Predictions of a model fitted to DFT for real and hypothetical materials (not simulated directly)

Calculations on cadmium hopping between interstitial positions in CdSiAs2 (space group I-42d) (ion charge: 2, path: the easiest) with ML-r2SCAN on a learned potential's paths yield a migration barrier of 0.20 eV.
With ML-HSE06 on a learned potential's paths, we obtain for scandium hopping between interstitial positions in ScPdAl (space group F-43m) (path: the easiest) a migration barrier of 0.83 eV.
Calculations on oxygen diffusion via vacancies in Sr3BeO4 (space group Pnma) (ion charge: -2, path: the easiest) with ML-HSE06 on a learned potential's paths yield a migration barrier of 0.56 eV.
With ML-r2SCAN on a learned potential's paths, we obtain for calcium diffusion via vacancies in SrCaMnS3 (space group Cmcm) (ion charge: 1, path: the easiest) a migration barrier of 1.31 eV.
With ML-r2SCAN on a learned potential's paths, we obtain for Zn migration by the interstitial mechanism in NbZn2 (space group P63/mmc) (path: the easiest) a migration barrier of 0.25 eV.
Calculations on oxygen diffusion via vacancies in Mg2CrO4 (space group C2/c) (ion charge: 2, path: the easiest) with ML-HSE06 on a learned potential's paths yield a migration barrier of 0.68 eV.
With ML-r2SCAN on a learned potential's paths, we obtain for Si migration by the vacancy mechanism in Ge2Si2O7 (space group C2/c) (charge: 3, path: the easiest) a migration barrier of 2.04 eV.
With ML-r2SCAN+rVV10 on a learned potential's paths, we obtain for potassium hopping between interstitial positions in K2O3 (space group Cmc21) (ion charge: 1, path: the easiest) a migration barrier of 0.21 eV.
With ML-r2SCAN on a learned potential's paths, we obtain for magnesium hopping between interstitial positions in Mg2O2 (space group P63/mmc) (ion charge: 1, path: the easiest) a migration barrier of 1.08 eV.
With ML-HSE06 on a learned potential's paths, we obtain for mercury diffusion via vacancies in HgGa2SnAs4 (space group I-42m) (ion charge: 2, path: the easiest) a migration barrier of 1.68 eV.
Calculations on dysprosium diffusion via vacancies in Dy2O2Te (space group I4/mmm) (ion charge: 3, path: the easiest) with ML-HSE06 on a learned potential's paths yield a migration barrier of 2.51 eV.
With ML-r2SCAN on a learned potential's paths, we obtain for cesium diffusion via vacancies in CsCrV2O7 (space group P2/c) (ion charge: 3, path: the easiest) a migration barrier of 1.14 eV.
With ML-HSE06 on a learned potential's paths, we obtain for potassium hopping between interstitial positions in K2CdSiS4 (space group Pmn21) (ion charge: 1, path: the easiest) a migration barrier of 0.16 eV.
With ML-HSE06 on a learned potential's paths, we obtain for calcium diffusion via vacancies in Ca3Al3VSi2O14 (space group P321) (ion charge: 2, path: the easiest) a migration barrier of 1.63 eV.
With ML-r2SCAN on a learned potential's paths, we obtain for Ni migration by the vacancy mechanism in Ni3GeO (space group Pm-3m) (charge: 2, path: the easiest) a migration barrier of 0.67 eV.
With ML-r2SCAN on a learned potential's paths, we obtain for oxygen diffusion via vacancies in Ca2Zr3O8 (space group P4332) (ion charge: -2, path: the easiest) a migration barrier of 0.81 eV.
Calculations on oxygen diffusion via vacancies in Ba3Mg2Ti4Cu5O20 (space group P-1) (ion charge: -2, path: the easiest) with ML-HSE06 on a learned potential's paths yield a migration barrier of 0.88 eV.
With ML-HSE06 on a learned potential's paths, we obtain for selenium hopping between interstitial positions in Zn3CdIn6Se19 (space group P4/n) (path: the easiest) a migration barrier of 0.62 eV.
With ML-HSE06 on a learned potential's paths, we obtain for oxygen diffusion via vacancies in C2H4NaO6P (space group P2/c) (ion charge: -2, path: the easiest) a migration barrier of 0.73 eV.
With ML-r2SCAN+rVV10 on a learned potential's paths, we obtain for Cd migration by the vacancy mechanism in CdTlPSe (space group R3m) (charge: 2, path: the easiest) a migration barrier of 0.88 eV.
Calculations on ruthenium diffusion via vacancies in TaRu3 (space group Pm-3m) (path: the easiest) with ML-r2SCAN on a learned potential's paths yield a migration barrier of 1.36 eV.
With ML-r2SCAN+rVV10 on a learned potential's paths, we obtain for sulfur hopping between interstitial positions in KSbS2 (space group P21/c) (path: the easiest) a migration barrier of 0.56 eV.
With ML-r2SCAN+rVV10 on a learned potential's paths, we obtain for palladium hopping between interstitial positions in K2PdAs (space group Cmcm) (ion charge: 1, path: the easiest) a migration barrier of 0.48 eV.
With ML-r2SCAN on a learned potential's paths, we obtain for Ge migration by the interstitial mechanism in HfGe (space group Pnma) (path: the easiest) a migration barrier of 0.50 eV.
With ML-HSE06 on a learned potential's paths, we obtain for Sr migration by the vacancy mechanism in SrP4O11 (space group P6322) (charge: 2, path: the easiest) a migration barrier of 2.20 eV.
With ML-r2SCAN on a learned potential's paths, we obtain for lead hopping between interstitial positions in Pb2HfTiO6 (space group I4mm) (ion charge: 2, path: the easiest) a migration barrier of 0.01 eV.
With ML-r2SCAN on a learned potential's paths, we obtain for palladium diffusion via vacancies in Pd4PtZn (space group C2/m) (path: the easiest) a migration barrier of 1.01 eV.
Calculations on oxygen diffusion via vacancies in Hf3C2O2 (space group R-3m) (path: the easiest) with ML-r2SCAN on a learned potential's paths yield a migration barrier of 1.57 eV.
With ML-HSE06 on a learned potential's paths, we obtain for zinc diffusion via vacancies in ZnIn2O4 (space group Fd-3m) (ion charge: 2, path: the easiest) a migration barrier of 1.25 eV.
Calculations on phosphorus diffusion via vacancies in Fr2Li2P2Se6 (space group C2/m) (ion charge: 1, path: the easiest) with ML-r2SCAN on a learned potential's paths yield a migration barrier of 0.94 eV.
With ML-r2SCAN on a learned potential's paths, we obtain for Be migration by the interstitial mechanism in LiPd2Be15 (space group P4/mmm) (path: the easiest) a migration barrier of 0.35 eV.
Calculations on arsenic diffusion via vacancies in As2Te3 (space group Ia-3) (ion charge: 2, path: the easiest) with ML-r2SCAN+rVV10 on a learned potential's paths yield a migration barrier of 0.88 eV.